A fitted model's guesses for known or invented materials:

Calculations on a-AgGeSeS (atomic ratio Ag:Ge:Se:S = 11:18:42:29) with ML-r2SCAN+rVV10 (remark: a learned potential made the glass) yield a density (d) of 4.24 g/cm3.
Calculations on ZnSnP2(100) (I-42d) with a TaP(001) (I41md) overlayer with ML-r2SCAN+rVV10 (remark: this method failed a lab check) yield an interfacial work of separation of 3.11 J m-2.
With ML-r²SCAN, we obtain for the (0001) surface of TiHf3C2Sb2 (P3m1, #156) an E_vac − EF of 5.13 eV.
Calculations on 1L-MoS2/WSi2(110) with ML-r2SCAN+rVV10 with HSE06 band edges (remark: this method failed a lab check) yield an n-type SBH of 0.50 eV.
Calculations on P42/nmc ZrO2(100) on Pna21 CdP2(110) with ML-r2SCAN+rVV10 with HSE06 band edges yield a valence band discontinuity ΔEv (positive if higher in ZrO2) of -2.98 eV.
With ML-r²SCAN, we obtain for PtN on amorphous Al2O3 (remark: a learned potential made the glass; this method failed a lab check) an effective work function (EWF) of 4.70 eV.
With ML-r²SCAN, we obtain for CaSiO3 (Pbcn, #60) (T/K = 300) a kL (no isotope scattering) of 3.2 W/(m K).
With ML-r2SCAN+U and HSE06, we obtain for Li2Ni2(SO4)3 (C2/c) a static k value of 6.6.
Calculations on the KTa0.5Nb0.5O3/KNbO3 interface (substrate: KTaO3(001)) with an ML model of a dielectric-dependent hybrid with spin–orbit coupling (remark: this method failed a lab check) yield a conduction band discontinuity ΔEc (positive if higher in KNbO3) of -0.30 eV.
With ML-r²SCAN, we obtain for K2Ga5Sn4F25 (P1) an estimated energy gap of 4.53 eV.
With ML-r²SCAN, we obtain for CoAg2SiS4 (R-3c, #167) (T/K = 300) a kL (no isotope scattering) of 1.27 W/(m K).
With ML-r2SCAN+rVV10 with HSE06 band edges, we obtain for Nb_Mo in MoTe2 (P63/mmc, #194) (remark: further charges may be stable) a (0/-1) level relative to the valence band maximum of 0.15 eV.
With ML-r2SCAN+rVV10 with HSE06 band edges, we obtain for Mg_Cd in Ir2CdSe4 (P-3m1, #164) (remark: further charges may be stable) a (0/-1) level relative to the valence band maximum of 0.94 eV.
With ML-r2SCAN with HSE06 band edges, we obtain for Ca_Li in SnLi4GeO6 (C2, #5) (growth conditions most conducive to defect formation) (remark: further charges may be stable) a formation energy with the Fermi level at midgap of 0.31 eV.
With ML-r²SCAN, we obtain for a-Al–Ta–O–N (22.9 at.% Al, 16.6 at.% Ta, 30.3 at.% O and 30.3 at.% N) (remark: a learned potential made the glass) a dielectric constant κ (static) of 15.9.
Calculations on the Mo-terminated A15-structured Mo3Si(001)/Ni(111) interface with ML-r2SCAN+rVV10 (remark: this method failed a lab check) yield an interfacial work of separation of 4.19 J m-2.
Calculations on the CdTe/InGaSb (6.25% In) interface (substrate: Zn0.125Cd0.875Te(001)) with ML-HSE06 with spin–orbit coupling (remark: this method failed a lab check) yield a valence band discontinuity ΔEv (positive if higher in CdTe) of -0.81 eV.
Calculations on ZnCdFe2Ti2(PO4)6 (R3) with ML-r2SCAN+U yield an incompressibility of 133 GPa.
Calculations on Sn3Ti16FeO40 (P1, #1) with ML-r2SCANh yield a formation energy from the elements of -3.02 eV/atom.
Calculations on GdTlNi2Pt (P1) with ML-GGA-PBEsol yield a ρ(300 K) of 41.5 μΩ cm.
Calculations on Te_Sb in PtDySb (F-43m, #216) (growth conditions most conducive to defect formation) with ML-r2SCAN with HSE06 band edges (remark: further charges may be stable) yield a formation energy with the Fermi level at midgap of 0.73 eV.
With ML-r²SCAN, we obtain for CuLaBaS3 (Cmcm, #63) a hole eff. mass of 1.75 m_e.
With ML-r²SCAN, we obtain for crystalline MoBi on amorphous Al2O3 with 2 O/nm² between them (remark: a learned potential made the glass) an unrelaxed W_sep of 1.10 J m-2.
Calculations on PdFe2Mn (I4, #79) with ML-r²SCAN yield an incompressibility of 143 GPa.
Calculations on the (10-1) surface of WCaBa2O6 (P21/c, #14) with ML-r²SCAN yield a surface energy σ of 1.11 J m-2.
With ML-r2SCAN+rVV10, we obtain for Zn2SrH6 (P4/mmm, #123) an estimated energy gap of 1.27 eV.
Calculations on a-W–Ge–Hf–Ga–O (17.7 at.% W, 5.3 at.% Ge, 3 at.% Hf, 1.7 at.% Ga and 72.3 at.% O) with ML-r2SCAN+rVV10 (remark: a learned potential made the glass) yield a tensile modulus of 41.4 GPa.
With ML-HSE06 with spin–orbit coupling, we obtain for the InGaP (50% In)/AlGaP (93.75% Al) interface (substrate: GaAs(110)) (remark: this method failed a lab check) a conduction band discontinuity ΔEc (positive if higher in Al0.9375Ga0.0625P) of -0.31 eV.
Calculations on 1L-PbI2/Cr(100) with ML-r2SCAN+rVV10 with HSE06 band edges (remark: this method failed a lab check) yield an n-type SBH of 1.20 eV.
With ML-HSE06 with spin–orbit coupling, we obtain for the AlPSb (93.75% Sb)/AlAsSb (87.5% Sb) interface (substrate: InAs(110)) (remark: this method failed a lab check) a valence band discontinuity ΔEv (positive if higher in AlP0.0625Sb0.9375) of 0.04 eV.
Calculations on Al2O3(0001) (R-3c) with a CaIn2P2(0001) (P63/mmc) overlayer with ML-r2SCAN+rVV10 (remark: this method failed a lab check) yield an interfacial work of separation of 1.04 J m-2.
With ML-r²SCAN, we obtain for NaScHf2S6 (C2/m) an estimated energy gap of 1.90 eV.